ML estimates for known or invented materials (not simulated directly):

We ran ML-r²SCAN on As1 Er1 Se1 Zn1 (P4/nmm, No. 129) (temperature: 300 K) and found that its upper cut-off frequency enclosing 50% of the integrated spectral thermal conductivity κ(ω) is 47.3 1/cm.
When O6 Si2 Sn1 Sr1 (Cmcm, No. 63) (temperature: 300 K) is calculated with ML-r²SCAN, the upper cut-off frequency enclosing 50% of the integrated spectral thermal conductivity κ(ω) is 58.4 1/cm.
We ran ML-r²SCAN on SrZnGa2S5 (P212121) (at 300 K) and found that its upper cut-off frequency enclosing 50% of the integrated spectral thermal conductivity κ(ω) is 34.1 1/cm.
We ran ML-r²SCAN+U on Ag1 Co1 F6 Lu1 (P312, No. 149) (temperature: 300 K) and found that its upper cut-off frequency enclosing 50% of the integrated spectral thermal conductivity κ(ω) is 38.9 1/cm.
When Cr1 Ga1 O4 Zn1 (Imma, No. 74) (temperature: 300 K) is calculated with ML-r²SCAN+U, the upper cut-off frequency enclosing 50% of the integrated spectral thermal conductivity κ(ω) is 71.5 1/cm.
When Au1 Bi1 S2 (P2_1/m, No. 11) (temperature: 300 K) is calculated with ML-r²SCAN+rVV10, the upper cut-off frequency enclosing 50% of the integrated spectral thermal conductivity κ(ω) is 28.4 1/cm.
We ran ML-r²SCAN on Mn1 P7 Zn1 (P1, No. 1) (temperature: 300 K) and found that its upper cut-off frequency enclosing 50% of the integrated spectral thermal conductivity κ(ω) is 77.2 1/cm.
When Cu1 Ni2 O8 P2 (P-1, No. 2) (temperature: 300 K) is calculated with ML-r²SCAN+U, the upper cut-off frequency enclosing 50% of the integrated spectral thermal conductivity κ(ω) is 70.8 1/cm.
We ran ML-r²SCAN on Au1 Cs3 F6 (P4/mnc, No. 128) (temperature: 300 K) and found that its upper cut-off frequency enclosing 50% of the integrated spectral thermal conductivity κ(ω) is 25.8 1/cm.
When Al1 As1 Ba2 O6 (I-4, No. 82) (temperature: 300 K) is calculated with ML-r²SCAN, the upper cut-off frequency enclosing 50% of the integrated spectral thermal conductivity κ(ω) is 59.5 1/cm.
We ran ML-r²SCAN on KEuP4O12 (P21/c) (at 300 K) and found that its upper cut-off frequency enclosing 50% of the integrated spectral thermal conductivity κ(ω) is 45.2 1/cm.
We ran ML-r²SCAN+U on Mn1 O7 V2 (P2_1, No. 4) (temperature: 300 K) and found that its upper cut-off frequency enclosing 50% of the integrated spectral thermal conductivity κ(ω) is 59.8 1/cm.
We ran ML-r²SCAN on Br1 Mo1 O4 Sm1 (P-1, No. 2) (temperature: 300 K) and found that its upper cut-off frequency enclosing 50% of the integrated spectral thermal conductivity κ(ω) is 39.5 1/cm.
When SrCdTi2Ge2O10 (P21) (at 300 K) is calculated with ML-r²SCAN, the upper cut-off frequency enclosing 50% of the integrated spectral thermal conductivity κ(ω) is 57.1 1/cm.
We ran ML-r²SCAN+rVV10 on Ba5 Ca4 S10 Sn1 (P4/mcc, No. 124) (temperature: 300 K) and found that its upper cut-off frequency enclosing 50% of the integrated spectral thermal conductivity κ(ω) is 42.6 1/cm.
We ran ML-r²SCAN+U+rVV10 on Cl1 Hf1 O1 (Pmmn, No. 59) (temperature: 300 K) and found that its upper cut-off frequency enclosing 50% of the integrated spectral thermal conductivity κ(ω) is 67.7 1/cm.